Estimates for ideal, clean interfaces

{"formula": "P-43m Cu3VSe4(100) on Pnma Ba3GeO(010)", "xc": "ML-estimated r²SCAN+rVV10", "work of separation W_sep [J/m2]": 1.38}
{"formula": "Pm-3m TmTl(111) on P63/mmc CaIn2P2(0001)", "xc": "ML-estimated r²SCAN+rVV10", "remark": "this method failed a lab check: work of separation", "work of separation W_sep [J/m2]": 1.91}